film of Ti₄O₅ (001) [I4/m] on ZnS (110) [F4̄3m]
functional: ML-r2SCAN+rVV10 with HSE06 band edges
remark: this method failed a lab check
electron barrier: 0.91 eV

orthorhombic Ca3 F26 Fr6 Hg4 Sr3 (space group Fmmm, no. 69)
functional: ML-r2SCAN+rVV10, without spin-orbit coupling, over all directions
mean electron mass: 0.67 electron masses